Formula  Space group  Case  Theory  Remark  E(0/+1) - E_VBM [eV]
Sr2CaH6  P-62m  H vacancy  ML-r²SCAN with HSE06 band edges  further charges may be stable  2.91
Bi25ScO39  No. 1  W-for-Sc substitution (W_Sc)  ML-HSE  further charges may be stable  2.94
MgMo3S7  No. 18  Li in an interstitial position (Li_i)  ML-HSE  further charges may be stable  1.44
ScAlO3  No. 62  Zr-for-Sc substitution (Zr_Sc)  ML-r²SCAN with HSE06 band edges  further charges may be stable  5.66
cation-ordered wurtzite Zn3WN4  -  O-for-N substitution (O_N)  ML-HSE  further charges may be stable  3.25
MgGa2SnAs4  I-42m  Si on Ga's site  ML-r²SCAN with HSE06 band edges  further charges may be stable  1.14
SnGeO4  Cmmm  interstitial Cu  ML-r²SCAN with HSE06 band edges  further charges may be stable  3.00
HgIn2O4  No. 11  Hg interstitial (Hg_i)  ML-r²SCAN with HSE06 band edges  further charges may be stable  2.13